Surrogate-model predictions

According to surrogate r2SCAN+rVV10, Ru(0001) [P6$_{3}$/mmc] deposited on ScNi$_{2}$(100) [Fd$\bar{3}$m] has a work of interfacial separation of 4.15 J/m².
According to surrogate r2SCAN+rVV10, Im-3m Ta(110) on I-42m V3S(110) has a work of interfacial separation of 4.06 J/m².
At the surrogate r2SCAN+rVV10 level, P63/mmc Ti2AlN(0001) on Pm-3m LaZn(111) shows a work of interfacial separation of 3.03 J/m².
At the surrogate r2SCAN+rVV10 level, Gd$_{2}$Ti$_{2}$O$_{7}$(110) [Fd$\bar{3}$m] deposited on Li$_{2}$Se(110) [Fm$\bar{3}$m] shows a work of interfacial separation of 0.8 J/m².
At the surrogate r2SCAN+rVV10 level, a Hf(0001)/La-terminated La$_{2}$SiO$_{5}$(010) stack (remark: this method failed a lab check: a work of adhesion's change between two substrates) shows a work of separation (WoS) of 1.86 J/m².
At the surrogate r2SCAN+rVV10 level, F-43m CdS(100) on Fd-3m Ge(110) shows a work of interfacial separation of 1.49 J/m².
At the surrogate r2SCAN+rVV10 level, V$_{2}$AlC(0001) [P6$_{3}$/mmc] deposited on BaMoO$_{3}$(110) [Pm$\bar{3}$m] shows a work of interfacial separation of 2.91 J/m².
At the surrogate r2SCAN+rVV10 level, Pt$_{2}$Si(112) [I4/mmm] deposited on GaPO$_{4}$(10$\bar{1}$2) [P3$_{1}$21] (remark: this method failed a lab check: work of separation) shows a work of interfacial separation of 1.26 J/m².
At the surrogate r2SCAN+rVV10 level, ZrS$_{3}$(001) [P2$_{1}$/m] deposited on SnF$_{3}$(100) [Fm$\bar{3}$m] shows a work of interfacial separation of 0.16 J/m².
According to surrogate r2SCAN+rVV10, KI(100) [Fm$\bar{3}$m] deposited on InSe(0001) [R3m] has a work of interfacial separation of 0.2 J/m².
According to surrogate r2SCAN+rVV10, Nb(100) [Im$\bar{3}$m] deposited on WSe$_{2}$(0001) [P6$_{3}$/mmc] (remark: this method failed a lab check: work of separation) has a work of interfacial separation of 1.34 J/m².
At the surrogate r2SCAN+rVV10 level, F-43m BN(100) on F-43m BeSe(100) shows a work of interfacial separation of 2.62 J/m².
According to surrogate r2SCAN+rVV10, ScPt(110) [Pm$\bar{3}$m] deposited on Bi$_{2}$Te$_{2}$S(0001) [R$\bar{3}$m] (remark: this method failed a lab check: work of separation) has a work of interfacial separation of 0.94 J/m².
At the surrogate r2SCAN+rVV10 level, P-3m1 Ti2O(10-10) on I4/mcm W2B(101) shows a work of interfacial separation of 5.49 J/m².
According to surrogate r2SCAN+rVV10, R-3m Bi(0001) on F-43m GaSb(111)A (remark: this method failed a lab check: work of separation) has a work of interfacial separation of 0.5 J/m².
At the surrogate r2SCAN+rVV10 level, a NiAl(110)/KCl(001) stack (remark: this method failed a lab check: a work of adhesion's change between two substrates) shows a work of separation (WoS) of 0.34 J/m².
At the surrogate r2SCAN+rVV10 level, NbAs(101) [I4$_{1}$md] deposited on LaYO$_{3}$(001) [Pnma] (remark: this method failed a lab check: work of separation) shows a work of interfacial separation of 2.1 J/m².
At the surrogate r2SCAN+rVV10 level, FePt(100) [P4/mmm] deposited on ZrW$_{2}$(100) [Fd$\bar{3}$m] shows a work of interfacial separation of 5.08 J/m².
At the surrogate r2SCAN+rVV10 level, NiMnSb(100) [F$\bar{4}$3m] deposited on CaS(100) [Fm$\bar{3}$m] (remark: this method failed a lab check: work of separation) shows a work of interfacial separation of 1.61 J/m².
According to surrogate r2SCAN+rVV10, Cmcm NiB(010) on P21/m HfSe3(001) (remark: this method failed a lab check: work of separation) has a work of interfacial separation of 0.75 J/m².
At the surrogate r2SCAN+rVV10 level, Cr$_{3}$Si(110) [Pm$\bar{3}$n] deposited on Sb(0001) [R$\bar{3}$m] shows a work of interfacial separation of 3.26 J/m².
According to surrogate r2SCAN+rVV10, P63/mmc Cd(10-10) on Fm-3m CoSi2(111) has a work of interfacial separation of 1.59 J/m².
At the surrogate r2SCAN+rVV10 level, TiSe$_{2}$(0001) [P$\bar{3}$m1] deposited on GeF$_{2}$(100) [P2$_{1}$2$_{1}$2$_{1}$] (remark: this method failed a lab check: work of separation) shows a work of interfacial separation of 0.18 J/m².
At the surrogate r2SCAN+rVV10 level, Hf$_{2}$Ge(211) [I4/mcm] deposited on Ir(100) [Fm$\bar{3}$m] shows a work of interfacial separation of 5.71 J/m².